According to ML-DFT (r2SCAN), W3RhP (space group Cmcm, No. 63) has a cohesive energy (E_coh) of 6.7 eV per atom.
At the ML-DFT (r2SCAN) level, WYRh4 (space group R3, No. 146) shows a cohesive energy (E_coh) of 6.1 eV per atom.
According to ML-DFT (r2SCAN), Cu3Ge3B2 (space group R3m) has a cohesive energy (E_coh) of 4.2 eV per atom.
At the ML-r²SCAN+rVV10 level, PbIn2I6 (space group R3, No. 146) shows a cohesive energy (E_coh) of 2.5 eV per atom.
At the ML-DFT (r2SCAN) level, HfPtZn (space group Fm-3m, No. 225) shows a cohesive energy (E_coh) of 5.3 eV per atom.
According to ML-DFT (r2SCAN), Cs4Cd2PbGe (space group Amm2, No. 38) has a cohesive energy (E_coh) of 1.7 eV per atom.
According to ML-DFT (r2SCAN), MgZrAgSn (space group Pmmm, No. 47) has a cohesive energy (E_coh) of 3.7 eV per atom.
At the ML-DFT (r2SCAN) level, Sr3Ni2Pd3 (space group P-62m, No. 189) shows a cohesive energy (E_coh) of 3.6 eV per atom.
According to ML-r²SCAN+rVV10, RbLiTlBr3 (space group P21/m, No. 11) has a cohesive energy (E_coh) of 3.1 eV per atom.
According to ML-DFT (r2SCAN), BaCu2GeSe4 (space group P21/c, No. 14) has a cohesive energy (E_coh) of 3.8 eV per atom.
According to ML-DFT (r2SCAN), ScHfZrTi2 (space group Imm2, No. 44) has a cohesive energy (E_coh) of 5.1 eV per atom.
At the ML-r²SCAN+rVV10 level, SrAu (space group Cmcm, No. 63) shows a cohesive energy (E_coh) of 3.7 eV per atom.